At the ML-r2SCAN level, a crystalline HfAlN2/amorphous ZrO2 gate stack, with 7 O/nm² at the interface (remark: a learned potential made the glass; this method failed a lab check) shows an effective work function of 4.20 eV.
At the ML-r2SCAN+rVV10 level, C22H32NiO4P2W4 (space group P-1, #2) shows a formation energy of -0.18 eV/atom.
At the ML-r2SCAN+rVV10 level, LaYScInTe6 (space group C2/m) (at 300 K) shows an isotopically pure lattice thermal conductivity of 1.27 W/(m K).
At the ML-r2SCAN level, a dilute solid solution of gold in gallium (Ga) (space group Fm-3m, #225) shows a heat of solution from its element of -0.05 eV.
At the ML model of a dielectric-dependent hybrid + spin-orbit coupling level, the junction between β-Al1.25In0.5Ga0.25O3 and β-Al0.25In0.5Ga1.25O3, pseudomorphic on β-Ga2O3(010) (remark: this method failed a lab check) shows an electron barrier from the first layer into the second of -0.71 eV.
At the ML-r2SCAN level, the AlAs(001)–Yb3Si5 interface shows an interface energy of 0.25 J/m².
According to ML-r2SCAN, RbLiLa2O4 (space group Cmcm) has an electronic permittivity by r2SCAN of 3.65.
According to ML-r2SCAN, a neutral missing Cu atom (VCu) in Cu5 Mg2 Mn3 Sr2 Zr3 (space group P1, #1) (Cu-rich) has a formation energy of 0.91 eV.
According to ML-r2SCAN+rVV10, 1L-PtTe2 supported on Au(100) has a unrelaxed work of separation of 1.06 J/m².
At the ML-r2SCAN level, Ge4 S1 Sn1 Te4 (space group R3m, #160) shows a mean electron effective mass of 0.236 m_e.
According to ML-r2SCAN, Y3NiPd (space group R3) has a plasma frequency of 1.89 eV.
According to ML-r2SCAN, RbTlCuF6 (space group Imma) has a hole mass of 3.9 m_e.